Estimates for ideal, clean interfaces

formula & theory & W_sep [J/m2] \\
\hline
YTaO₄ (001) [P2/c] grown on AlN (11-20) [P6₃mc] & ML-estimated r2SCAN+rVV10 & 2.94 \\